- Be5 S1 Se4 [R3m], N replacing S (N_S): ML-r²SCAN with HSE06 band edges (remark: further charges may be stable) trap level E_t − E_v (-/0) 0.18 eV
- K1 Se3 Tb1 Zn1 [Cmcm], N replacing Se (N_Se): ML-r²SCAN+rVV10 with HSE06 band edges (remark: further charges may be stable; 4f levels left out) trap level E_t − E_v (-/0) 0.38 eV
- Al2 Be1 Cl4 O7 Rb2 Zn4 [R32], Cl vacancy defect (Vac_Cl): ML-r²SCAN with HSE06 band edges (remark: further charges may be stable) trap level E_t − E_v (-/0) 4.46 eV
- Cd2 K2 S4 Sr1 [C2/m], S-on-Cd antisite (S_Cd): ML-r²SCAN+rVV10 with HSE06 band edges (remark: further charges may be stable) trap level E_t − E_v (-/0) 1.59 eV
- Be1 Mg2 Se3 [Imm2], Be vacancy defect (Vac_Be): ML-HSE06 (remark: further charges may be stable) trap level E_t − E_v (-/0) 1.18 eV
- AgInGeTe4 [I-4], Fe on In's site: ML-HSE06 (remark: further charges may be stable) trap level E_t − E_v (-/0) 0.30 eV
- SrSO4 [Pnma], Li on Sr's site: ML-DD-RSH-CAM (remark: further charges may be stable) trap level E_t − E_v (-/0) 2.34 eV
- indium niobate [Ccce], In-on-Nb antisite (In_Nb): ML-HSE06 (remark: further charges may be stable) trap level E_t − E_v (-/0) 1.02 eV
- Cd1 K4 O3 [Imm2], Li replacing Cd (Li_Cd): ML-r²SCAN with HSE06 band edges (remark: further charges may be stable) trap level E_t − E_v (-/0) 1.50 eV
- Ba1 Nb1 O6 Sb1 [P-31c], Ta replacing Nb (Ta_Nb): ML-HSE06 (remark: further charges may be stable) trap level E_t − E_v (-/0) 4.07 eV
- Cd1 Mg1 Te2 [R3m], Cd-on-Te antisite (Cd_Te): ML-r²SCAN+rVV10 with HSE06 band edges (remark: further charges may be stable) trap level E_t − E_v (-/0) 1.96 eV
- AuAsO4 [C2/c], Mo on As's site: ML-r²SCAN with HSE06 band edges (remark: further charges may be stable) trap level E_t − E_v (-/0) 3.36 eV
- Cd1 Ge1 Na2 O4 [I-4], Cd-on-Ge antisite (Cd_Ge): ML-HSE06 (remark: further charges may be stable) trap level E_t − E_v (-/0) 1.81 eV
- Bi1 Os1 Se1 [C2/c], H interstitial (H_i): ML-HSE06 (remark: further charges may be stable) trap level E_t − E_v (-/0) 1.01 eV
- Ir1 Sb2 [P21/c], Ir vacancy defect (Vac_Ir): ML-r²SCAN with HSE06 band edges (remark: further charges may be stable) trap level E_t − E_v (-/0) 0.43 eV
- titanium orthosilicate [I41/amd], Al replacing Ti (Al_Ti): ML-PBE0 (remark: further charges may be stable) trap level E_t − E_v (-/0) 1.03 eV
- Au3ScO6 [P-1], C on O's site: ML-HSE06 (remark: further charges may be stable) trap level E_t − E_v (-/0) 1.70 eV
- CaZrSiO5 [P-1], Li on Ca's site: ML-DD-RSH-CAM (remark: further charges may be stable) trap level E_t − E_v (-/0) 2.45 eV
- RbTaO3 [C2/m], Co on Ta's site: ML-DD-RSH-CAM (remark: further charges may be stable) trap level E_t − E_v (-/0) 2.24 eV
- PdB2O4 [Fd-3m], Pd on B's site: ML-HSE06 (remark: further charges may be stable) trap level E_t − E_v (-/0) 1.52 eV
- Ca4 P8 Sr1 [C2/m], Se replacing P (Se_P): ML-DD-RSH-CAM (remark: further charges may be stable) trap level E_t − E_v (-/0) 1.55 eV
- Ga5 P3 Se3 [Pmm2], Co replacing Ga (Co_Ga): ML-DD-RSH-CAM (remark: further charges may be stable) trap level E_t − E_v (-/0) 0.22 eV
- Ba1 Na1 O6 Sn1 Ta1 [P4/nmm], native Sn interstitial (Sn_i): ML-DD-RSH-CAM (remark: further charges may be stable) trap level E_t − E_v (-/0) 5.22 eV
- Ag2 Be1 Ge1 Te4 [I-4], F replacing Te (F_Te): ML-r²SCAN with HSE06 band edges (remark: further charges may be stable) trap level E_t − E_v (-/0) 0.25 eV
- Cd3 Mg1 Te4 [I-42m], Co replacing Mg (Co_Mg): ML-r²SCAN+rVV10 with HSE06 band edges (remark: further charges may be stable) trap level E_t − E_v (-/0) 1.74 eV
- Ba1 F8 Sr3 [Pm-3m], Te replacing F (Te_F): ML-HSE06 (remark: further charges may be stable) trap level E_t − E_v (-/0) 5.04 eV
- N2 Sr2 Zn1 [Ibam], Sr vacancy defect (Vac_Sr): ML-HSE06 (remark: further charges may be stable) trap level E_t − E_v (-/0) 0.25 eV
- Cs4 O4 Pb1 [P-1], native O interstitial (O_i): ML-HSE06 (remark: further charges may be stable) trap level E_t − E_v (-/0) 2.01 eV
- C1 O4 Th3 [R-3m], O vacancy defect (Vac_O): ML-r²SCAN with HSE06 band edges (remark: further charges may be stable) trap level E_t − E_v (-/0) 2.07 eV
- Ge1 Si7 [P-43m], Fe replacing Ge (Fe_Ge): ML-HSE06 (remark: further charges may be stable) trap level E_t − E_v (-/0) 0.54 eV
- Al1 Cu2 In1 Te4 [I-4], Sn replacing In (Sn_In): ML-HSE06 (remark: further charges may be stable) trap level E_t − E_v (-/0) 1.19 eV
- Li2MgSi [P-43m], B on Si's site: ML-r²SCAN with HSE06 band edges (remark: further charges may be stable) trap level E_t − E_v (-/0) 0.00 eV